# Output of a DFT surrogate for real and hypothetical materials

an ML model of a dielectric-dependent hybrid+SOC run on BaHf0.5Ti0.5O3/SrSnO3 on BaHf0.5Ti0.5O3(001) (remark: this method failed a lab check) finished: conduction-band offset (SrSnO3 minus BaHf0.5Ti0.5O3) = -0.7 eV
an ML model of a dielectric-dependent hybrid+SOC run on SrSnO3/SrTiO3 on SrTiO3(001) (remark: this method failed a lab check) finished: conduction-band offset (SrTiO3 minus SrSnO3) = -0.2 eV
an ML model of a dielectric-dependent hybrid+SOC run on PbTiO3/SrSn0.5Ti0.5O3 heterojunction, (001) orientation, at the in-plane lattice constant of CaHfO3 (remark: this method failed a lab check) finished: conduction-band offset (SrSn0.5Ti0.5O3 minus PbTiO3) = 1.4 eV
an ML model of a dielectric-dependent hybrid+SOC run on YInO3/BaZrO3 heterojunction, (001) orientation, at the in-plane lattice constant of La0.5Y0.5ScO3 (remark: this method failed a lab check) finished: conduction-band offset (BaZrO3 minus YInO3) = -0.2 eV
an ML model of a dielectric-dependent hybrid+SOC run on Ba0.5Sr0.5HfO3/SrZrO3 heterojunction, (001) orientation, at the in-plane lattice constant of KNbO3 (remark: this method failed a lab check) finished: conduction-band offset (SrZrO3 minus Ba0.5Sr0.5HfO3) = -0.1 eV
an ML model of a dielectric-dependent hybrid+SOC run on β-(Al0.625Ga0.375)2O3/β-Ga2O3 heterojunction, (−201) orientation, at the in-plane lattice constant of β-Ga2O3 (remark: this method failed a lab check) finished: conduction-band offset (β-Ga2O3 minus β-Al1.25Ga0.75O3) = -1.0 eV
an ML model of a dielectric-dependent hybrid+SOC run on β-Al1.25In0.5Ga0.25O3/β-Al0.75In0.25GaO3 heterojunction, (−201) orientation, at the in-plane lattice constant of β-Al1.25In0.5Ga0.25O3 (remark: this method failed a lab check) finished: conduction-band offset (β-Al0.75In0.25GaO3 minus β-Al1.25In0.5Ga0.25O3) = -0.2 eV
an ML model of a dielectric-dependent hybrid+SOC run on β-Ga2O3/β-Al1.25In0.5Ga0.25O3 on β-Al0.25Ga1.75O3(010) (remark: this method failed a lab check) finished: conduction-band offset (β-Al1.25In0.5Ga0.25O3 minus β-Ga2O3) = 0.4 eV
an ML model of a dielectric-dependent hybrid+SOC run on LaGa0.5Lu0.5O3/LaSc0.25Y0.75O3 on Ba0.5Sr0.5Zr0.25Ti0.75O3(001) (remark: this method failed a lab check) finished: conduction-band offset (LaSc0.25Y0.75O3 minus LaGa0.5Lu0.5O3) = 0.0 eV
an ML model of a dielectric-dependent hybrid+SOC run on PbZr0.5Ti0.5O3/SrSnO3 heterojunction, (001) orientation, at the in-plane lattice constant of PrScO3 (remark: this method failed a lab check) finished: conduction-band offset (SrSnO3 minus PbZr0.5Ti0.5O3) = -0.3 eV
an ML model of a dielectric-dependent hybrid+SOC run on KTaO3/SrHf0.25Ti0.75O3 heterojunction, (001) orientation, at the in-plane lattice constant of NaSbO3 (remark: this method failed a lab check) finished: conduction-band offset (SrHf0.25Ti0.75O3 minus KTaO3) = 0.2 eV
an ML model of a dielectric-dependent hybrid+SOC run on K0.5Na0.5TaO3/KTaO3 heterojunction, (001) orientation, at the in-plane lattice constant of Ca0.5Pb0.5Zr0.5Sn0.5O3 (remark: this method failed a lab check) finished: conduction-band offset (KTaO3 minus K0.5Na0.5TaO3) = -0.1 eV